Machine-learning estimates, not calculations

When Nb$_{4}$N$_{5}$ (100) (I4/m) on LaPb$_{3}$ (100) (Pm-3m) is calculated with ML-r²SCAN+rVV10, the separation work is 1.8 J m-2.
When TiW (110) (Fd-3m) [bcc (110)] on Ru$_{5}$Si$_{3}$ (110) (Pbam) is calculated with ML-r²SCAN+rVV10, the separation work is 5.13 J m-2.
We ran ML-r²SCAN+rVV10 on ErMg (111) (Pm-3m) on TaN (100) (Fm-3m) and found that its separation work is 2.56 J m-2.
When Cu$_{3}$Sn (001) (Pmmn) on NaH (100) (Fm-3m) is calculated with ML-r²SCAN+rVV10 (remark: this method failed a lab check: work of separation), the separation work is 0.48 J m-2.
When Pnma Na2S5(001) on Fm-3m CaO(100) is calculated with ML-r²SCAN+rVV10, the separation work is 0.37 J m-2.